Estimates, from a fitted model

The ML-estimated in-plane lattice constant characteristic of ZrRh2 (P63/mmc) is 6.039 Å. IIRC the ML-estimated lattice constant a of trigonal Lu3AlSO9 (P3) is around 10.4 Angstrom.